The numbers that follow are not calculations or measurements: all are machine-learned estimates of what the specified method would give. Some random noise has been added.

For an interstitial H atom in the interfacial region of Re/Si(110) (remark: an idealized interface), surrogate r2SCAN gives the minimum segregation energy (interface minus semiconductor interior, at the most favourable site) as about -0.6 eV.
Based on surrogate r2SCAN, the segregation energy for substitutional B at the junction of Pt2Si and SiGe(110) (remark: an idealized interface) is estimated at 0.5 eV.
Modelling the Pd(111)/HfO2(210) (polar orthorhombic hafnia structure) stack with 1.4e15 atoms/cm² of S between the layers (remark: this method failed a lab check: a work of adhesion's change between two substrates) with surrogate r2SCAN+rVV10, one finds that the film-substrate work of separation (including relaxation, with the impurity remaining on the surface where it is more stable) is 0.5 J/m².
For the complex binding energy (sum of the two neutral formation energies minus that of the neutral pair) for interstitial F immediately neighbouring Cd substituting for Si in SiGe, ordered as zinc blende (the real alloy is random), the surrogate HSE06 value is 0.5 eV.
For Ru(0001) on rutile-type SnO2(110) with H at an areal density of 12.4 nm^-2 where the two meet (remark: not checked against measurements), the relaxed separation work at the surrogate r2SCAN level of theory is 0.45 J/m2.
For a single Mn atom replacing Ga paired with the Sr-on-Ga substitution at nearest-neighbour distance in GaP (F-43m) (remark: all defects neutral), the pairwise binding energy expected from surrogate HSE06 is about 1.06 eV.
